Surrogate-model predictions

Task: estimate the ML-r2SCAN+rVV10 result for F-43m NbFeSb(110) on Pnma LaLuO3(100).
Answer: work of separation per unit area 2.17 J/m^2

Task: estimate the ML-r2SCAN+rVV10 result for YbIn(100) [Pm-3m] on top of Ag(100) [Fm-3m].
Answer: work of separation per unit area 2.1 J/m^2

Q: What does ML-r2SCAN+rVV10 give for the Cd(0001)/TiAl-terminated Ti<sub>3</sub>AlC(001) interface (remark: this method has passed no lab check, and failed one on pairs that react)?
A: The interface separation energy is 1.76 J/m^2.

Task: estimate the ML-r2SCAN+rVV10 result for P-3m1 ZrS2(0001) on Pnma SrZnO2(101).
Answer: work of separation per unit area 0.52 J/m^2

Task: estimate the ML-r2SCAN+rVV10 result for CsAgO(101) [I4/m] on top of PtS(110) [P4<sub>2</sub>/mmc].
Answer: work of separation per unit area 1.02 J/m^2

Q: What does ML-r2SCAN+rVV10 give for Pnnm CrB4(001) on P-31m Ta2N(11-2-1)?
A: The work of separation per unit area is 4.54 J/m^2.

Task: estimate the ML-r2SCAN+rVV10 result for Pm-3m YbIn(110) on P63/mmc GaSe(0001) (remark: this method failed a lab check: work of separation).
Answer: work of separation per unit area 0.66 J/m^2

Task: estimate the ML-r2SCAN+rVV10 result for Fd-3m ZrMo2(110) on R3c BiAlO3(11-20) (remark: this method failed a lab check: work of separation).
Answer: work of separation per unit area 4.15 J/m^2

Q: What does ML-r2SCAN+rVV10 give for Ti<sub>6</sub>Ge<sub>5</sub>(110) [Ibam] on top of Pa(101) [I4/mmm]?
A: The work of separation per unit area is 3.5 J/m^2.

Task: estimate the ML-r2SCAN+rVV10 result for I4/mcm TlInTe2(110) on R-3m RbHoO2(10-11).
Answer: work of separation per unit area 0.76 J/m^2

Task: estimate the ML-r2SCAN+rVV10 result for SrCaSi(001) [Pnma] on top of Zn<sub>2</sub>PN<sub>3</sub>(100) [Cmc2<sub>1</sub>].
Answer: work of separation per unit area 1.41 J/m^2

Q: What does ML-r2SCAN+rVV10 give for I41/amd Sn(110) on P21/m MoTe2(001)?
A: The work of separation per unit area is 0.46 J/m^2.